Estimated by a model fitted to DFT

B on the Si site neighboring the K interstitial in HfSiO4 (I41/amd) was studied in ML-predicted HSE06 hybrid DFT (remark: shallow levels aren't counted), where its charge-state transition level (0/+) referenced to the VBM equals 0.9 eV.
Vacancy-assisted diffusion of substitutional Ru on Si sites in SiC (F-43m) (3C, q=-1) was studied in estimated r2SCAN meta-GGA, where its migration barrier equals 3.82 eV.
Within surrogate HSE06 hybrid DFT, Hf on Mo's site next to interstitial K in 2H-MoS2 (P63/mmc) is found to have a complex binding energy (Fermi energy at mid-gap, positive = bound) of 0.88 eV.
Y on B's site next to a vacancy of As in cubic BAs (F-43m) was studied in estimated HSE06 hybrid DFT (remark: shallow levels aren't counted), where its charge-state transition level (0/+) referenced to the VBM equals 0.61 eV.